Surrogate-model predictions

{"compound": "orthorhombic barium titanate (010)/orthorhombic Sr2In2O5 (100)", "method": "surrogate r²SCAN+rVV10", "work of separation W_sep [J/m^2]": 2}
{"compound": "hexagonal copper(II) sulfide (0001)/orthorhombic AuSn4 (010)", "method": "surrogate r²SCAN+rVV10", "work of separation W_sep [J/m^2]": 0.9}
{"compound": "tantalum (110)/Hf-terminated orthorhombic perovskite-structured strontium hafnate (010)", "method": "surrogate r²SCAN+rVV10", "remark": "this method failed a lab check: a work of adhesion's change between two substrates", "work of separation W_sep [J/m^2]": 2}
{"compound": "tetragonal Ir3Si (001)/tetragonal Zr3GeO8 (001)", "method": "surrogate r²SCAN+rVV10", "remark": "this method failed a lab check: work of separation", "work of separation W_sep [J/m^2]": 1.8}
{"compound": "D0a TaNi3 (010)/hexagonal chromium antimonide (10-10)", "method": "surrogate r²SCAN+rVV10", "work of separation W_sep [J/m^2]": 3.5}
{"compound": "fcc rhodium (111)/orthorhombic Sr2PdO3 (001)", "method": "surrogate r²SCAN+rVV10", "remark": "this method failed a lab check: work of separation", "work of separation W_sep [J/m^2]": 1.1}
{"compound": "NaTl-type LiGa (111)/hexagonal Pm (0001)", "method": "surrogate r²SCAN+rVV10", "work of separation W_sep [J/m^2]": 1.6}
{"compound": "hexagonal tungsten carbide (11-20)/cubic MgPd (111)", "method": "surrogate r²SCAN+rVV10", "work of separation W_sep [J/m^2]": 3.2}
{"compound": "P21/m ZrTe3(001) on Ia-3 La2O3(110)", "method": "surrogate r²SCAN+rVV10", "remark": "this method failed a lab check: work of separation", "work of separation W_sep [J/m^2]": 0.6}
{"compound": "α-GaGeTe (0001)/rhombohedral RbNdO2 (0001)", "method": "surrogate r²SCAN+rVV10", "work of separation W_sep [J/m^2]": 0.3}
{"compound": "P2/c GdTaO4(001) on R-3c NaNO3(10-11)", "method": "surrogate r²SCAN+rVV10", "work of separation W_sep [J/m^2]": 0.6}
{"compound": "I-4 Cu2ZnSnSe4(100) on P4/nmm ThOSe(001)", "method": "surrogate r²SCAN+rVV10", "work of separation W_sep [J/m^2]": 0.4}